Machine-learning estimates, not calculations

| Crystal | Theory | Remark | Separation work [J/m²] |
|---|---|---|---|
| Ce (001)/Nb₂O₅ (111) | ML-predicted r2SCAN+rVV10 | this method failed a lab check: a work of adhesion's change between two substrates | 2.64 |